Estimated by a model fitted to DFT

4H-SiC (P63mc), Au on C's site next to F on C's site
functional: estimated HSE06
E_b (isolated defects minus complex) for (Au(C)-F(C))⁰ from Au(C)⁻ + F(C)⁺: 2.27 eV

wurtzite GaN (P63mc), C on Ga's site next to W on Ga's site
functional: ML-estimated HSE06
E_b (isolated defects minus complex) for neutral pair from neutral constituents: 1.04 eV

monoclinic gallium sesquioxide, F on the O site next to Ta on the Ga site (F(O)–Ta(Ga))
functional: ML-estimated HSE06
E_b (isolated defects minus complex) for Fermi level at the host's own trapped hole's level: -1.01 eV

tetragonal strontium titanium trioxide, Cl on the O site next to Mg on the Ti site (Cl(O)–Mg(Ti))
functional: surrogate HSE06
E_b (isolated defects minus complex) for Fermi level at the host's own trapped hole's level: 0.35 eV